Sc2TaTlLa2Se2 in R-3m; ML-r2SCAN; estimated band gap: 0.00 eV